# ML estimates (not simulated directly)

Calculations on the In₀.₂₅Ga₀.₇₅As₀.₇₅Sb₀.₂₅/In₀.₃₁₂₅Al₀.₆₈₇₅As interface on a (001) InAs₀.₅Sb₀.₅ substrate with ML-HSE06 + spin-orbit coupling (remark: this method failed a lab check) yield an electron barrier from the first layer into the second of 0.7 eV.
Calculations on the Si₀.₁₂₅Ge₀.₈₇₅/CdS₀.₆₂₅Se₀.₃₁₂₅Te₀.₀₆₂₅ interface on a (110) Ge substrate with ML-HSE06 + spin-orbit coupling (remark: this method failed a lab check) yield an electron barrier from the first layer into the second of -0.5 eV.